formula & space group & system & functional & remark & result \\
\hline
Hf & Im-3m & dilute Cu solute & ML-DFT-r2SCAN & - & heat of solution from its element 0.52 eV \\
amorphous germanium silicon oxide (Ge0.58Si0.42O2) & - & - & ML-DFT-r2SCAN & a learned potential made the glass & static dielectric constant 4.75 \\
1L PbI2/Sb(0001) & - & - & ML-r2SCAN+rVV10 & - & unrelaxed work of separation 0.19 J/m² \\
GaN(0001)/GdB2 interface & - & - & ML-DFT-r2SCAN & - & interface energy 0.01 J/m² \\
K3Nb2SbO6F6 & P2/c & - & ML-DFT-r2SCAN & - & electronic permittivity 3.11 \\
La2Ti2S7 & Fd-3m & - & ML-r2SCAN+U, with HSE06's ε∞ & - & static dielectric constant 128 \\
Hg3ZrSe2Cl6 & P2_1/c & - & ML-r2SCAN and r2SCAN+rVV10 & - & electronic permittivity 4.64 \\
C8H10RaN2O7 & C2 & - & ML-r2SCAN+rVV10 & - & hole mass 6.1 m_e \\
Cs5InBr6 & C2/m & (20-3) face & ML-r2SCAN+rVV10 & - & ionization potential 5.04 eV \\
CdAlAsSe & R3m & Li substituting for Cd (LiCd) & ML-DD-RSH-CAM & further charges may be stable & transition level above valence band (0/-1) 0.43 eV \\
AuPd5Cu4 & P4/mmm & - & ML-DFT-r2SCAN & - & plasma frequency 5.72 eV \\
AuTe2Cl & P2_1/c & - & ML-r2SCAN+D4 & - & bulk modulus 23.9 GPa \\
Cu2MgGeTe4 & I-42m & As substituting for Ge (AsGe) & ML-r2SCAN+rVV10 with HSE06 band edges & further charges may be stable & transition level above valence band (0/-1) 0.79 eV \\
ordered Ga0.5Al0.5Se & P-1 & - & ML-r2SCAN+rVV10 & without LO-TO splitting & highest zone-center phonon frequency 434 cm⁻¹ \\
CuNb2CS2 & P3m1 & - & ML-DFT-r2SCAN & - & formation energy -0.80 eV per atom \\
ordered Ba0.25Ca0.75P4 & P4_32_12 & (101) face, from the bulk band edges & ML-DFT-HSE06 & - & ionization potential 5.10 eV \\